Surrogate-model predictions

We ran ML-predicted DFT-HSE06 on a Cl–K defect pair (Cl<sub>C</sub>–K<sub>i</sub>) in 3C-carborundum (remark: shallow levels aren't counted) and found that its transition level above valence band (+4/+3) is 0.78 eV.
When a Lu–Ti defect pair (Lu<sub>Zr</sub>–Ti<sub>Zr</sub>) in monoclinic zirconium(IV) oxide (space group #14) is calculated with ML-DFT-HSE06 (remark: shallow levels aren't counted), the transition level above valence band (+1/0) is 0.44 eV.
When an O–Co defect pair (O<sub>N</sub>–Co<sub>i</sub>) in 2H-aluminium nitride is calculated with ML-estimated DFT-HSE06 (remark: shallow levels aren't counted), the transition level above valence band (-1/-2) is 5.55 eV.
We ran estimated DFT-HSE06 on a B–O defect pair (B<sub>Ga</sub>–O<sub>i</sub>) in beta-gallium sesquioxide (space group #12) (remark: shallow levels aren't counted) and found that its transition level above valence band (+1/0) is 1.6 eV.
We ran estimated DFT-HSE06 on a Be substitutional on Ga paired with vanadium in an interstitial position in zinc-blende gallium monoarsenide (space group #216) (remark: shallow levels aren't counted) and found that its transition level above valence band (+1/0) is 0.76 eV.
We ran ML-estimated DFT-HSE06 on a vacancy of Ga next to interstitial K in wurtzite GaN (space group P63mc) (remark: shallow levels aren't counted) and found that its transition level above valence band (+1/0) is 0.77 eV.
We ran surrogate DFT-HSE06 on a Ti–Cr defect pair (Ti<sub>Sc</sub>–Cr<sub>i</sub>) in bixbyite scandium sesquioxide (remark: shallow levels aren't counted) and found that its transition level above valence band (+3/+2) is 2.69 eV.
We ran estimated DFT-HSE06 on Nb on B's site next to P on B's site in BN (space group F-43m) (remark: shallow levels aren't counted) and found that its transition level above valence band (-1/-2) is 5.51 eV.
We ran ML-predicted DFT-HSE06 on a Lu–S defect pair (Lu<sub>Si</sub>–S<sub>O</sub>) in α-quartz silicon(IV) oxide (remark: shallow levels aren't counted) and found that its transition level above valence band (+3/+2) is 0.95 eV.
When Fe on Hf's site next to interstitial Cu in monoclinic HfO2 (space group P21/c) is calculated with estimated DFT-HSE06 (remark: shallow levels aren't counted), the transition level above valence band (-1/-3) is 5.38 eV.
When Cu on Y's site next to Si on Y's site in cubic Y2O3 (space group Ia-3) is calculated with estimated DFT-HSE06 (remark: shallow levels aren't counted), the transition level above valence band (0/-1) is 2.49 eV.